Values estimated by a neural network for real and hypothetical materials

Crystal & Theory & Remark & Valence offset (film less substrate) [eV] \\
\hline
pyrochlore Gd2Sn2O7(110)/trigonal SnS2(0001) & ML-r2SCAN+rVV10 with HSE06 band edges & 4f levels left out & 0.32 \\